Neural-network predictions (not first-principles results):

With ML-r2SCAN, we obtain for cubic CuBiBa$_2$O$_6$ [Fm$\bar{3}$m] a paramagnetic Curie–Weiss temperature of -331 K.